Crystal; Space group; Method; n-type DOS effective mass [mₑ]
Ba2CO4; P2_1/c, No. 14; ML-DFT-r2SCAN; 1.43
Fe3BTe6; Pnma, No. 62; ML-r2SCAN+U; 2.9
TcCaO4Cl; C2/m, No. 12; ML-DFT-r2SCAN; 4.9
MgBi2GeO6; R3, No. 146; ML-DFT-r2SCAN; 1.01
GaLaTeO6; P-31c, No. 163; ML-DFT-r2SCAN; 0.58
ZnTbRbTe3; Cmcm, No. 63; ML-r2SCAN+rVV10; 0.89
YLa2SbO7; Imma, No. 74; ML-DFT-r2SCAN; 0.51
AuSn4CrBr9F7; P2, No. 3; ML-r2SCAN+U; 4.1
ZnGeO2; R3m, No. 160; ML-r2SCAN+rVV10; 0.90
CeRb2I4Cl2; C2/m, No. 12; ML-r2SCAN+rVV10; 35
Hf(BH4)4; P-43m; ML-r2SCAN+rVV10; 3.9
Pu2H2Br3Cl; C2/c; ML-r2SCAN+rVV10; 15.4
Ir3GaInNa5S10; P2_12_12_1, No. 19; ML-r2SCAN+rVV10; 3.1
MnMg4Se5; C2/m, No. 12; ML-DFT-r2SCAN; 0.67
GdB3O6; R3; ML-DFT-r2SCAN; 45
Sr2SeO5; I4mm, No. 107; ML-r2SCAN+U; 0.64
CdRbAs3S9; Pcca, No. 54; ML-r2SCAN+U; 2.36
TaCoSrO5; Cc, No. 9; ML-r2SCAN+U; 6.7
PbTlF4Br; C2/m, No. 12; ML-r2SCAN+rVV10; 0.98
CeK2Br4Cl2; C2/m, No. 12; ML-r2SCAN+rVV10; 41
KRbPdF4; I4mm; ML-DFT-r2SCAN; 4.4
Tb2Mg5Ca6Si11O36; P1, No. 1; ML-DFT-r2SCAN; 0.47
Pb2Li2O3; C2/m, No. 12; ML-r2SCAN+rVV10; 0.85
Nb5InZn10Te24; P1, No. 1; ML-DFT-r2SCAN; 1.88